Estimates from a network trained on simulations for known or invented materials

IGZO glass (In:Ga:Zn = 51:28:21)
functional: ML-r2SCAN+rVV10
remark: a learned potential made the glass
formation energy per atom: -1.80 eV atom⁻¹

MgVRhIn (space group F4̄3m)
functional: ML-DFT-r2SCAN
predicted bandgap: 0.00 eV

In₂₀.₁Ga₁₀.₆W₅.₈O₆₃.₅ glass
functional: ML-r2SCAN+rVV10
remark: a learned potential made the glass
formation energy per atom: -1.94 eV atom⁻¹

Sn₂IrO₆ (space group Pmma)
functional: ML-DFT-r2SCAN
predicted bandgap: 0.04 eV

WZn₃ (space group Pm3̄m)
functional: ML-DFT-r2SCAN
electrical resistivity at 300 K: 9.2 uOhm cm

In₀.₃₁₂₅Ga₀.₆₈₇₅As₀.₆₈₇₅P₀.₃₁₂₅/In₀.₇₅Ga₀.₂₅As₀.₁₈₇₅P₀.₈₁₂₅ heterojunction on Si(110)
functional: ML-HSE06 with spin–orbit coupling
remark: this method failed a lab check
valence band offset of In₀.₃₁₂₅Ga₀.₆₈₇₅As₀.₆₈₇₅P₀.₃₁₂₅ with respect to In₀.₇₅Ga₀.₂₅As₀.₁₈₇₅P₀.₈₁₂₅: 0.19 eV

Ir3Ga2Si4 (space group P4/mbm), (001) surface
functional: ML-DFT-r2SCAN
specific surface energy: 1.37 J/m2

P3121 BeF2(10-11) on Fd-3m Ge(100), fit 4
functional: ML-r2SCAN+rVV10 with HSE06 band edges
valence band offset of BeF₂ with respect to Ge: -7.23 eV

P/B/La-doped SiO₂ glass (8 cation % P, 7 cation % B and 4 cation % La)
functional: ML-r2SCAN+rVV10
remark: a learned potential made the glass
tensile modulus: 59 GPa

La6CP2Se3 (space group P3m1)
functional: ML-r2SCAN+rVV10
Drude plasma energy ħΩ_p: 2.82 eV

MoIr3 on AlGaN2(000-1)
functional: ML-DFT-r2SCAN
interfacial energy: 2.13 J/m2

Cu₄Al₂₀TeS₃₁ (space group P1), (11̄0) surface plane
functional: ML-DFT-r2SCAN
ionization energy: 5.47 eV

cubic double perovskite barium zinc tungstate, (111) surface plane
functional: ML-DFT-r2SCAN
ionization energy: 4.66 eV

Ta₁₄.₉Zr₈.₆P₆.₃B₃.₃O₅₀.₉N₁₆.₁ glass
functional: ML-r2SCAN with HSE06's shift
remark: a learned potential made the glass; this method failed a lab check
predicted optical band gap (Tauc): 3.73 eV

Ca₂BiO₂(AsO₄) (space group Cmc2₁), point defect La(Ca), at the allowed chemical potentials that minimize its formation energy
functional: ML-r2SCAN with HSE06 band edges
remark: further charges may be stable
E_form (EF at midgap): 0.28 eV

magnesium ferrite (space group Pnma)
functional: ML-DFT-HSE06
ε(0): 30.0

gadolinium triiodide (space group R3̄), at a temperature of 300 K
functional: ML-r2SCAN+rVV10
κL (isotopically pure): 0.63 W m-1 K-1

face-centered cubic zinc metal, dilute Mo impurity
functional: ML-DFT-r2SCAN
heat of solution with respect to the pure elemental solute: 1.16 eV

ZrReSi (space group Pnma), (010) surface plane
functional: ML-DFT-r2SCAN
specific surface energy: 2.48 J/m2

ZrO2-ended cubic perovskite-structured BaZrO₃ (001) covered by Fe (110)
functional: ML-r2SCAN+rVV10
remark: this method failed a lab check
ideal work of separation: 1.54 J/m2

Ta₂O₄Cl₅ (space group P1)
functional: ML-r2SCAN+rVV10
remark: without LO-TO splitting
maximum zone-center phonon frequency (no LO-TO splitting): 1180 cm⁻¹

calcium zirconium trioxide (space group Pnma)
functional: ML-DFT-r2SCAN
r2SCAN high-frequency relative permittivity: 4.28

interface between LaC₂ and 6H-SiC (0001)
functional: ML-r2SCAN with HSE06 band edges
remark: this method failed a lab check
n-SBH: 0.79 eV

cadmium diphosphide (space group P4₃2₁2), point defect O(P), at the allowed chemical potentials that minimize its formation energy
functional: ML-r2SCAN with HSE06 band edges
remark: further charges may be stable
E_form (EF at midgap): 2.27 eV

NaTlTiF₆ (space group P312)
functional: ML-DFT-HSE06
predicted bandgap: 5.09 eV

Cu with Ga in solid solution (900 K)
functional: ML-DFT-r2SCAN
ΔG_seg (bulk → GB): -0.22 eV

CdCu₁₂Hg₂As₆ (space group P4₂/nmc)
functional: ML-DFT-HSE06
predicted bandgap: 0.00 eV

PbCaPuO₆ (space group P3̄1c)
functional: ML-DFT-r2SCAN
E_f: -2.26 eV atom⁻¹

Zr₆RhIn₂ (space group P6̄2m)
functional: ML-DFT-r2SCAN
E_f: -0.42 eV atom⁻¹

CsRb2CaCl5 (space group Cm)
functional: ML-r2SCAN+rVV10
conduction-band effective mass: 0.48 m₀

interface between Nb₃Ge and BAs (001)
functional: ML-r2SCAN with HSE06 band edges
remark: this method failed a lab check
n-SBH: 1.19 eV

Hf₂RuAl₃ (space group R3̄m)
functional: ML-DFT-r2SCAN
Drude plasma energy ħΩ_p: 3.99 eV